Estimates, from a fitted model

Columns: ML-estimated E_g [eV]; ML-estimated α_L [10⁻⁶/K]; ML-estimated thermal conductivity [W/mK]
CrSeCl: 1.4, 17.2, 4.48
EuGa1.2Al0.8P2 (P63/mmc): 0.78, 9.8, 4.05
Sb2Se2.77S0.23: 1.2, 19.6, 0.79
InSbTe: 0.72, 14.8, 1.10
V0.8Li0.2AgI2O8: 2.3, 19.0, 0.92
Cl2O6Pd: 2.4, 31.4, 3.11
BiClCuS2: 0.9, 14.2, 0.81
Al3Zn6Ag3Pd2Se16: 1.8, 8.5, 0.81
Al4GeSe7 (Pc): 3.0, 9.8, 1.22
MnOSSr: 2.4, 12.0, 2.63
Cd2Cs4In2SeTe6: 2.1, 23.0, 0.447
S7Sb4Sr: 1.5, 16.2, 0.91
Cs3Bi1.61Sb0.39Br9: 2.5, 35.3, 0.234
Sn0.01Ba0.99SrSiS4: 3.9, 15.7, 0.93
Mg2Ni0.75Fe0.25F6: 5.1, 11.6, 4.56
Ba8Mn2S24W3: 1.7, 14.3, 0.94
CrCuS4: 0.75, 11.2, 2.60
LiMnO11PbTi3: 2.1, 9.6, 2.05
Ba2HfS2Te2: 1.0, 14.1, 0.76
K2Sn0.6Ge0.4Au2S4: 2.7, 28.1, 0.70
C5.6O1.4NClF4: 3.0, 30.5, 1.66
Sr2YNa5S6: 3.5, 21.2, 1.80
Ba2CaO3: 4.7, 15.0, 1.97
Gd2O5Se2Zr2: 2.4, 7.8, 2.62